Learned estimates of DFT results for materials that may not exist (not calculations):

BaCoF6 (P-1, No. 2) | ML-DFT-r2SCAN (remark: without LO-TO splitting) | highest Γ-point phonon frequency: 622 1/cm
Ce2NBr3 (I41/a, No. 88) | ML-DFT-r2SCAN (remark: without LO-TO splitting) | highest Γ-point phonon frequency: 510 1/cm
CsLiN2H4S2O6 (P-1, No. 2) | ML-DFT-r2SCAN (remark: without LO-TO splitting) | highest Γ-point phonon frequency: 3488 1/cm
Eu2CuFeO3Se (P4/nmm, No. 129) | ML-DFT-r2SCAN (remark: without LO-TO splitting) | highest Γ-point phonon frequency: 600 1/cm